At the ML-r²SCAN level, Mo2Mn3Ti6Mg [Fm-3m] shows an imaginary part of the dielectric constant due to interband transitions at 5 eV of 9.3.

At the ML-r²SCAN level, MgY4S5 [I4/m] shows an imaginary part of the dielectric constant due to interband transitions at 5 eV of 3.53.

According to ML-r²SCAN, TaMn6CrS2 [P4/mmm] has an imaginary part of the dielectric constant due to interband transitions at 5 eV of 8.6.

At the ML-r²SCAN level, SnRhIn6 [Pm-3] shows an imaginary part of the dielectric constant due to interband transitions at 5 eV of 4.19.

At the ML-r²SCAN level, MgCa3Sr [Pm-3m] shows an imaginary part of the dielectric constant due to interband transitions at 5 eV of 2.31.

At the ML-r²SCAN level, Pt5Ti4Mg [P-4m2] shows an imaginary part of the dielectric constant due to interband transitions at 5 eV of 12.0.

At the ML-r²SCAN level, W2Mo2Mn [P4/nmm] shows an imaginary part of the dielectric constant due to interband transitions at 5 eV of 18.5.

At the ML-r²SCAN level, Sr4ONCl2 [P2/m] shows an imaginary part of the dielectric constant due to interband transitions at 5 eV of 1.39.

According to ML-r²SCAN, Cu4GaGe [P4/mmm] has an imaginary part of the dielectric constant due to interband transitions at 5 eV of 7.47.

According to ML-r²SCAN, NdPt6Cu [Fm-3m] has an imaginary part of the dielectric constant due to interband transitions at 5 eV of 8.11.

According to ML-r²SCAN, CuAlTi4ScC3 [C2/m] has an imaginary part of the dielectric constant due to interband transitions at 5 eV of 9.9.

At the ML-r²SCAN level, Ni2CaSr2 [Immm] shows an imaginary part of the dielectric constant due to interband transitions at 5 eV of 2.05.

According to ML-r²SCAN, Nb2ZrB4 [Immm] has an imaginary part of the dielectric constant due to interband transitions at 5 eV of 11.3.

According to ML-r²SCAN+rVV10, SnLa2Te7 [Cmmm] has an imaginary part of the dielectric constant due to interband transitions at 5 eV of 8.19.

According to ML-r²SCAN, TaO [P212121] has an imaginary part of the dielectric constant due to interband transitions at 5 eV of 5.58.

At the ML-r²SCAN level, Pt6PdCa2BaC2 [R-3m] shows an imaginary part of the dielectric constant due to interband transitions at 5 eV of 5.83.

At the ML-r²SCAN level, B5TaFe4 [P4/mmm] shows an imaginary part of the dielectric constant due to interband transitions at 5 eV of 10.2.

According to ML-r²SCAN, Ni3GeAs [Pmmn] has an imaginary part of the dielectric constant due to interband transitions at 5 eV of 10.0.

At the ML-r²SCAN level, Sn4AlAu3Ba2 [P-4m2] shows an imaginary part of the dielectric constant due to interband transitions at 5 eV of 5.90.

According to ML-r²SCAN, MoMg3B8 [P6/mmm] has an imaginary part of the dielectric constant due to interband transitions at 5 eV of 7.64.

At the ML-r²SCAN level, SnY3C [Pm-3m] shows an imaginary part of the dielectric constant due to interband transitions at 5 eV of 8.06.

According to ML-r²SCAN+U, Pu2LuO6 [Immm] has an imaginary part of the dielectric constant due to interband transitions at 5 eV of 4.21.

At the ML-r²SCAN level, AlPt2Zn9 [I41/amd] shows an imaginary part of the dielectric constant due to interband transitions at 5 eV of 5.60.

According to ML-r²SCAN, In4Au5Ba2 [Fmmm] has an imaginary part of the dielectric constant due to interband transitions at 5 eV of 4.69.